Machine-learning estimates, not calculations

- Fm-3m ThP(100) on P-6m2 NbN(10-10): ML-predicted r²SCAN+rVV10 work of separation per unit area 1.88 J m-2
- P-3m1 ThCu2P2(10-11) on P63/mmc TlInS2(10-10): ML-predicted r²SCAN+rVV10 work of separation per unit area 0.89 J m-2
- cubic LaMg(110)/cubic AuZn(110) interface: ML-predicted r²SCAN+rVV10 work of separation per unit area 2.51 J m-2
- rhombohedral MgPSe3(0001)/hexagonal WS2(0001) interface: ML-predicted r²SCAN+rVV10 work of separation per unit area 0.27 J m-2